Rough figures, taken from calculations and perturbed at random.

The approximate HSE06 functional places the energy barrier for three-dimensional migration for gold hopping between interstitial positions in tetragonal strontium titanium trioxide (charge state +3) (remark: r2SCAN's barrier changed by -0.31 eV from the smaller supercell to the larger, so it may not be converged in the cell's size) at about 2.71 eV.
Question: For silicon-vacancy-assisted migration of silicon-site selenium in 4H-carborundum (charge state +1, unpaired electrons: 1), what is the barrier to migration along the (0 0 1) plane in approximate HSE06? Answer: 6.33 eV.
We report the approximate HSE06 energy barrier for three-dimensional migration for palladium hopping between interstitial positions in zinc-blende aluminium arsenide (charge state 0) (remark: The lowest form's or the saddle's largest moves, in the smaller cell and then in HSE06, add up to over 0.8 Å, so HSE06's value is less sure) as 0.31 eV.
In this work, the energy barrier for three-dimensional migration for nitrogen hopping between interstitial positions in zircon-type ZrSiO₄ (charge state +3) at the approximate r²SCAN level is 2.4 eV.
When copper hopping between interstitial positions in bixbyite diindium trioxide (charge state +1) is treated with approximate HSE06, the energy barrier for three-dimensional migration is 0.38 eV.
What does approximate HSE06 give for the energy barrier for three-dimensional migration of chromium hopping between interstitial positions in bixbyite diindium trioxide (charge state +3, unpaired electrons: 3) (remark: r2SCAN's barrier changed by -0.30 eV from the smaller supercell to the larger, so it may not be converged in the cell's size)? about 1.3 eV.
What does approximate r²SCAN give for the barrier to migration along the (0 0 1) plane of oxygen-vacancy-assisted migration of oxygen-site sulfur in wurtzite beryllium monoxide (charge state +2)? about 1.9 eV.
For Ti migration by the interstitial mechanism in GaN (P63mc, wurtzite, charge +2, unpaired electrons: 2) (remark: If the spin changes on the way, to 0 unpaired electrons, the barrier in r2SCAN could be as low as 1.26 eV; If the spin changes on the way, to 0 unpaired electrons, the barrier in HSE06 could be as low as 1.52 eV), approximate r²SCAN gives the barrier to migration along the (0 0 1) plane as 2.01 eV.
The approximate r²SCAN energy barrier for three-dimensional migration for nickel-vacancy-assisted migration of nickel-site ruthenium in fcc nickel is 1.62 eV.
Approximate HSE06 energy barrier for three-dimensional migration for zirconium hopping between interstitial positions in wurtzite beryllium monoxide (charge state +4) (remark: In r2SCAN a form with the displaced host atom further from the guest, or the host further rearranged, lies up to 0.1 eV below the lowest compact form): about 2.18 eV.
Within the approximate r²SCAN approximation, the barrier to migration along the (0 0 1) plane for chlorine hopping between interstitial positions in tetragonal tin(II) oxide (charge state +1) takes the value 0.84 eV.
Here the E_mig along [1 1 1] for ruthenium hopping between interstitial positions in garnet Y₃Al₅O₁₂ (charge state +1, unpaired electrons: 1) is given by approximate HSE06 as 1.02 eV.
For a system consisting of silver hopping between interstitial positions in zinc-blende boron monoarsenide (charge state +1), the approximate r²SCAN energy barrier for three-dimensional migration is 1.21 eV.
Note on N migration by the interstitial mechanism in La2O3 (P-3m1, hexagonal, charge -3): barrier to migration along the (0 0 1) plane with approximate r²SCAN is 0.58 eV.
The short answer is that the approximate r²SCAN energy barrier for three-dimensional migration for hydrogen hopping between interstitial positions in fcc nickel is about 0.24 eV.
For a system consisting of chromium hopping between interstitial positions in zinc-blende ZnSe (charge state +2, unpaired electrons: 4), the approximate HSE06 energy barrier for three-dimensional migration is 0.67 eV.
With exchange and correlation described by approximate r²SCAN, the energy barrier for three-dimensional migration for Pt migration by the vacancy mechanism in ZrN (Fm-3m, rock-salt, on Zr's site, paired with a vacancy of Zr) is 3.1 eV.
In approximate r²SCAN, the energy barrier for three-dimensional migration associated with Au migration by the interstitial mechanism in Ge (Fd-3m, diamond-cubic, charge +1) is about 0.04 eV.
